Al8P6S3 (11-20) surface (P3m1) / ML-r2SCAN meta-GGA / valence band maximum below the vacuum level 5.99 eV
IrMoTa6 (I4/mmm) / ML-r2SCAN meta-GGA / modulus of rigidity 102 GPa
MgO11Ta4 (P6322), diffusion of interstitial magnesium, ion charge: 2, path: the easiest / ML-r²SCAN on a learned potential's paths / Em 1.54 eV
amorphous SiO2/HfO2 gate stack with 75% Pa–25% Nb oxide dipole layer / ML-r2SCAN meta-GGA (remark: a learned potential made the glass; this method failed a lab check; the HfO2 is largely crystalline) / Vth change -0.199 V
Cu2NaSe4Ta (P-1) / ML-HSE06 hybrid DFT / estimated electronic band gap 2.28 eV
ZnCdSn2As4 (I-4), In on Cd's site, in the growth that favours it most / ML-r²SCAN+rVV10 with HSE06 band edges (remark: further charges may be stable) / energy of defect formation with the Fermi level at the gap centre -0.15 eV
Pb(001) on Sr-ended SrZrO3(010) (orthorhombic perovskite structure) / ML-r²SCAN+rVV10 (remark: this method failed a lab check) / ideal work of separation 0.49 J m⁻²
Au2F8Hg (I422) / ML-r²SCAN, quasi-harmonic to first order / r2SCAN-calculated average linear thermal expansivity at T = 300 K 20.2 ppm/K